Estimates for ideal, clean interfaces

ML-estimated r2SCAN+rVV10 predicts that the rutile-type TiO₂(110)–Ba(110) interface (remark: this method failed a lab check: a work of adhesion's change between two substrates) has a W_sep of 2.01 J/m². ML-estimated r2SCAN+rVV10 predicts that CoSn₂(110)/YbIn(100) has a W_sep of 2.12 J/m². ML-estimated r2SCAN+rVV10 predicts that I-4m2 KGa3(112) on Fm-3m LaP(100) has a W_sep of 0.96 J/m². ML-estimated r2SCAN+rVV10 gives P63/mmc Hf2S(10-12) on Fd-3m Si(111) (remark: this method failed a lab check: work of separation) a W_sep of 3.42 J/m². ML-estimated r2SCAN+rVV10 predicts that NiSb₂(101)/BaTiF₆(11-20) (remark: this method failed a lab check: work of separation) has a W_sep of 0.25 J/m². ML-estimated r2SCAN+rVV10 predicts that Fm-3m HgPo(100) on P42/mnm RuO2(110) has a W_sep of 1.32 J/m². ML-estimated r2SCAN+rVV10 predicts that ZnSiN₂(100)/BaBr₂(101) has a W_sep of 0.77 J/m². ML-estimated r2SCAN+rVV10 gives β-Co(110)/Sc₂Te₃(001) (remark: this method failed a lab check: work of separation) a W_sep of 1.51 J/m². ML-estimated r2SCAN+rVV10 gives CuZn(110) on Ti-ended Ti3AlC2(0001) (312 MAX structure) (remark: this method has passed no lab check, and failed one on pairs that react) a W_sep of 3.8 J/m². ML-estimated r2SCAN+rVV10 gives R-3m PdCoO2(01-12) on Cmcm CaAg(001) a W_sep of 2.22 J/m². ML-estimated r2SCAN+rVV10 gives TaN(10-10) [P-62m]/CaBr₂(110) (remark: this method failed a lab check: work of separation) a W_sep of 0.71 J/m². ML-estimated r2SCAN+rVV10 gives TiO₂(100) [P4₂/mnm]/LuN(100) a W_sep of 0.97 J/m². ML-estimated r2SCAN+rVV10 predicts that LuRh₂(110)/trigonal SiO₂(10-10) (remark: this method failed a lab check: work of separation) has a W_sep of 3.13 J/m². ML-estimated r2SCAN+rVV10 predicts that Rh(111) on CaMoO4(112) (scheelite structure) (remark: this method failed a lab check: a work of adhesion's change between two substrates) has a W_sep of 0.81 J/m². ML-estimated r2SCAN+rVV10 predicts that ZrS(001)/Sb₂S₃(101) (remark: this method failed a lab check: work of separation) has a W_sep of 0.55 J/m². ML-estimated r2SCAN+rVV10 gives LaTe(100)/Ti₂GaN(10-11) a W_sep of 1.42 J/m².